Estimates, from a fitted model

For each compound: ML-estimated second-order elastic constant C11 [GPa]; ML-estimated Vickers hardness [HV]; ML-estimated melting point [K]
CsPb2Cl1.83Br3.17 = 27 34.8 730
MgNi2B2C = 290 1010 1679
Mo<sub>3</sub>Sb<sub>5.6</sub>Te<sub>1.4</sub> = 180 439 1484
CaCu = 51 114 847
Yb<sub>3</sub>Ga<sub>10</sub>Co<sub>29</sub>Cu<sub>3</sub>P<sub>5</sub> = 260 793 1412
HoB<sub>2</sub>Ni<sub>2</sub>N = 320 1230 1921
Y<sub>2</sub>Ti<sub>3</sub>Ag<sub>2</sub>S<sub>10</sub> = 110 257 1381
NaAs(HO<sub>2</sub>)<sub>2</sub> = 60 164 707
Sr<sub>3</sub>La<sub>2</sub>Si<sub>3</sub>S<sub>12</sub> = 76 293 1509